A fitted model's guesses for real and hypothetical materials (not first-principles results)

We ran ML-r2SCAN meta-GGA on AcAlCa2Lu3O17Pa3 (space group Ama2) and found that its (k_t²)_max is 0.52 %. When Fe5N3O29P6 (space group Pna2_1) is calculated with ML-r²SCAN+U and HSE06, the (k_t²)_max is 0.35 %. We ran ML-r2SCAN meta-GGA on ordered Ba0.5Ca0.5PtO3 (space group Pmc2_1) and found that its (k_t²)_max is 0.91 %. When Cd2OS (space group Cmc2_1) is calculated with ML-r2SCAN meta-GGA, the (k_t²)_max is 18.00 %. When bismuth copper iron oxide (Bi2CuFeO6) (space group R3) is calculated with ML-r²SCAN+U and HSE06, the (k_t²)_max is 20.33 %. When GeS (space group Pmn2_1) is calculated with ML-r²SCAN+rVV10 and r²SCAN, the (k_t²)_max is 5.97 %. We ran ML-r2SCAN meta-GGA on barium magnesium yttrium oxide (BaMg2Y6O12) (space group P-6) and found that its (k_t²)_max is 0.12 %. When GeIn2La2S8 (space group Cmc2_1) is calculated with ML-r2SCAN meta-GGA, the (k_t²)_max is 4.16 %. We ran ML-r2SCAN meta-GGA on Al3InSb2P2 (space group P-4m2) and found that its (k_t²)_max is 0.06 %. When C3H3CdLiO6 (space group P2_13) is calculated with ML-r²SCAN+U+rVV10 and HSE06, the (k_t²)_max is 1.10 %. We ran ML-r²SCAN+rVV10 and r²SCAN on ordered Cd0.25Hg0.75InAgSe3 (space group C2) and found that its (k_t²)_max is 1.00 %. We ran ML-r²SCAN+U and HSE06 on As6FeO24Ta3 (space group R3) and found that its (k_t²)_max is 0.17 %. When AsBa4OSb (space group P-42m) is calculated with ML-r²SCAN+rVV10 and r²SCAN, the (k_t²)_max is 0.63 %. When BaPtIrO6 (space group P312) is calculated with ML-r²SCAN and HSE06, the (k_t²)_max is 0.16 %. When GaTaMoO6 (space group P42nm) is calculated with ML-r²SCAN+U and HSE06, the (k_t²)_max is 0.07 %. We ran ML-r²SCAN+rVV10 and r²SCAN on 4H-Br2Cd and found that its (k_t²)_max is 0.03 %.